P4/mmm NbIr(110) on P63/mmc MoSe2(0001)
functional: ML-r²SCAN+rVV10
dipole-induced potential shift at the interface: -0.04 eV

Fdd2 Ba<sub>3</sub>P<sub>4</sub>(110) grown on P-43m Cu<sub>3</sub>NbS<sub>4</sub>(110)
functional: ML-r²SCAN+rVV10
dipole-induced potential shift at the interface: -1.02 eV

I-42d CuGaS<sub>2</sub>(103) grown on Fd-3m Ge(100)
functional: ML-r²SCAN+rVV10
dipole-induced potential shift at the interface: 0.55 eV

F-43m BN(110) grown on Pnma Ca<sub>2</sub>Ge(001)
functional: ML-r²SCAN+rVV10
dipole-induced potential shift at the interface: 1.45 eV